# Neural-network predictions for real and hypothetical materials (not first-principles results)

With ML-r2SCAN, we obtain for a BiY gate electrode on a-HfO2 (remark: a learned potential made the glass) an unrelaxed work of adhesion of 1.96 J m⁻².
With ML-r2SCAN, we obtain for a CaSi gate electrode on a-ZrO2, with 4.5 interfacial O atoms per nm² (remark: a learned potential made the glass) an unrelaxed work of adhesion of 3.23 J m⁻².
Calculations on an AuV gate electrode on a-Al2O3 with ML-r2SCAN (remark: a learned potential made the glass) yield an unrelaxed work of adhesion of 1.10 J m⁻².
Calculations on a crystalline HfMoN2 gate electrode on a-Al2O3, with 4.5 interfacial O atoms per nm² with ML-r2SCAN (remark: a learned potential made the glass) yield an unrelaxed work of adhesion of 4.24 J m⁻².